Estimated by a model fitted to DFT

Nb(110)/Mo₂N(001) interface by ML-estimated r²SCAN+rVV10 (remark: this method has passed no lab check, and failed one on pairs that react) => work of separation 4.1 J m-2